These calculated values have been blurred a little, so none is exact

We ran approximate HSE06 on Y on the Zr sublattice and the N-on-O substitution on neighbouring sites in HfZrO4 in Pc (an ordered alloy) (remark: the host may rearrange around N_O–Y_Zr(+4); N_O–Y_Zr(+4) may not be converged) and found that its thermodynamic charge transition level (+4/+3) from the valence band is 0.76 eV. We ran approximate HSE06 on the B_C-C_i complex in 4H-SiC in P63mc (remark: B_C–C_i(+2) has rearranged away from the named sites; B_C–C_i(+1) has rearranged away from the named sites) and found that its +2/+1 charge-state transition energy above the VBM is 1.41 eV. We ran approximate HSE06 on the V_O-V_O complex in monoclinic HfO2 in P21/c and found that its ε(-2/-3) referenced to the valence band edge is 5.89 eV. When Ga on the Zr site paired with an extra, interstitial F atom in monoclinic ZrO2 is calculated with approximate HSE06, the 0/-2 level relative to the VBM is 2.04 eV. When Zr on the Al site beside substitutional Hf on the Al sublattice in alpha-Al2O3 in R-3c is calculated with approximate HSE06, the thermodynamic charge transition level (-1/-2) from the valence band is 7.33 eV. We ran approximate HSE06 on C on Si's site next to interstitial Cu in diamond cubic Si in Fd-3m (remark: the host may rearrange around C_Si–Cu_i(-1)) and found that its +1/-1 level, VBM-referenced is 1.12 eV. When a single Al atom replacing Ga and a single Mg atom replacing Ga side by side in β-Ga2O3 is calculated with approximate HSE06, the transition level above valence band (0/-1) is 1.1 eV. We ran approximate HSE06 on substitutional S on the N sublattice next to interstitial N in wurtzite AlN (remark: the host may rearrange around S_N–N_i(-2)) and found that its ε(0/-2) above the valence band maximum is 4.56 eV.